Approximate values: calculated results with some random noise added.

For bromine in ruthenium at 500 K, we find the approximate r2SCAN meta-GGA strongest segregation energy to be about -1.86 eV.
Density functional theory with approximate r2SCAN meta-GGA puts the strongest segregation energy for I in Ta at 650 K at -1.21 eV.
At the approximate r2SCAN meta-GGA level, the strongest segregation energy for copper in titanium at 450 K is -0.39 eV.
The approximate r2SCAN meta-GGA prediction for the strongest segregation energy of tungsten in cobalt at 800 K is -0.9 eV.
The approximate r2SCAN meta-GGA data give the strongest segregation energy for mercury in molybdenum at 650 K as about -1.8 eV.
The strongest segregation energy for Au in Pd at 800 K, according to approximate r2SCAN meta-GGA, is about -0.21 eV.
For chlorine in molybdenum at 500 K, the approximate r2SCAN meta-GGA strongest segregation energy is -3.01 eV.
Approximate r2SCAN meta-GGA puts the strongest segregation energy for vanadium in silver at 600 K at about -0.14 eV.
Approximate r2SCAN meta-GGA | barium in ruthenium at 850 K | strongest segregation energy | about -2.76 eV
The approximate r2SCAN meta-GGA functional places the strongest segregation energy for potassium in silver at 550 K at -1.05 eV.
For rhenium in rhodium at 500 K, we find the approximate r2SCAN meta-GGA strongest segregation energy to be -0.1 eV.
The strongest segregation energy obtained with approximate r2SCAN meta-GGA for nickel in cobalt at 400 K is -0.35 eV.
